Estimates from a network trained on simulations (not calculations)

compound & space group & method & B_0 [GPa] \\
\hline
Sr5Pd2W & P321, no. 150 & ML-r²SCAN & 26.8 \\